# Properties predicted by machine learning for known or invented materials

Compound  Symmetry  Theory  Electron effective mass [m_e]
NaPrS2O8  P-1  ML-r²SCAN  4.8
WCu2O5  P-4m2  ML-r²SCAN  6.7
CuNiSbS3  P212121  ML-r²SCAN  0.89
Li4RhOsO6  C2  ML-r²SCAN  6.1
K3VO3Se  R3c  ML-r²SCAN  10.2
CeSrK2F8  I-4m2  ML-r²SCAN  48
SbH24C10N3O14  Pc  ML-r2SCAN+rVV10  8.5
Fr2MnSi3O8  R-3m  ML-r2SCAN+U  0.42